Surrogate-model predictions for possibly hypothetical materials

Calculations on lithium trivanadate (space group C2/m, #12) with ML-HSE06 hybrid DFT yield a predicted E_g (direct) of 3.1 eV.

With ML-r2SCAN meta-GGA, we obtain for BePd₈Ru₄Pt₅ (space group Cmmm, #65) an elastic constant C66 of 112 GPa.